Estimated by a model fitted to DFT

Calculations on Cl on Se's site next to F on Se's site in 2H-WSe2 (P63/mmc) with surrogate DFT-HSE06 (remark: shallow levels aren't counted) yield a (+2/+1) double donor level above the valence band of 0.51 eV.